Estimates from a network trained on simulations for known or invented materials:

With ML-r²SCAN, we obtain for Sc$_4$Ge$_2$AsP in P$\bar{3}$m1 an elastic stiffness constant C$_{12}$ of 53 GPa.

Calculations on SrEuGa4 in P6/mmm with ML-r²SCAN (remark: probably metallic, and in good metals electrons carry most of the heat) yield a lower limit of lattice thermal conductivity of 0.602 W m⁻¹ K⁻¹.

With ML-r²SCAN, we obtain for AuRhLa in Pnma a ρλ along the worst axis of 29.4 ×10⁻¹⁶ Ω m².

With ML-r2SCAN+rVV10, we obtain for Sn9Te4S3O2 in P-1 an estimated direct band gap deformation potential ∂E$_g$,dir/∂ln V of 2.75 eV.